Q: What does ML-RPBE give for the (001) facet of manganese nickel silicide MnNiSi₄ in #123?
A: The ΔE_ads(NH₂) at the RPBE level is -0.30 eV.

Task: estimate the ML-BEEF-vdW, on RPBE's structures result for the (010) La₃SbTe₂ surface in #71.
Answer: energy of adsorption Ead of oxygen at the BEEF-vdW level -1.18 eV

Task: estimate the ML model of the study of adsorption in HSE06 (starting from r²SCAN's structures) result for the (100) surface of Y4ScTe3 in Pm-3m.
Answer: Ead of O using HSE06 -2.79 eV

Task: estimate the ML-RPBE result for the (201̄) facet of titanium nickel silicide Ti₂NiSi₂ in #12.
Answer: ΔE_ads(HCOO) at the RPBE level -2.19 eV

Task: estimate the ML-RPBE result for the (201̄) facet of copper cadmium oxide CuCd₂O₃ in #15.
Answer: RPBE-calculated hydrogen adsorption energy ΔE_H* -0.73 eV

Q: What does an ML model of the study of adsorption in HSE06+D4 (starting from r²SCAN's structures) give for the (211) facet of La-Ni-Al compound La₂NiAl₁₀ in #139?
A: The ΔE_ads of H (HSE06-D4) is -0.59 eV.

Q: What does ML-BEEF-vdW, on RPBE's structures give for the (221) facet of zirconium arsenide Zr₂As in #136?
A: The energy of adsorption Ead of oxygen at the BEEF-vdW level is -3.40 eV.

Q: What does an ML model of the study of adsorption in HSE06 (starting from r²SCAN's structures) give for the (310) facet of copper tungsten oxide Cu₂WO₄ in #36?
A: The Ead of O using HSE06 is 1.87 eV.